Surrogate-model predictions for possibly hypothetical materials (not calculations):

Compound; Symmetry; System; Method; Remark; Result
amorphous N54Hf29In17 oxide; -; -; ML-r2SCAN+rVV10; a learned potential made the glass; density 5.60 g/cm³
VLa5N5; C2/m; neutral point defect v_La, La-rich; ML-r2SCAN+rVV10; -; defect formation energy 2.70 eV